# A fitted model's guesses for possibly hypothetical materials

Y2Fe2Se5 (Cmc21), (100) surface, from the bulk band edges / ML-DFT (r2SCAN) / VBM depth below vacuum: 5.0 eV
HgGaAlO4 (Imma), (112)-oriented surface, from the bulk band edges / ML-hybrid DFT (HSE06) / VBM depth below vacuum: 7.0 eV
LiInS2 (R-3m), (01-12) surface, from the bulk band edges / ML-DFT (r2SCAN) / VBM depth below vacuum: 6.8 eV
ordered Ga0.75Al0.25P (I-42m), (100)-oriented surface, from the bulk band edges / ML-DFT (r2SCAN) / VBM depth below vacuum: 5.6 eV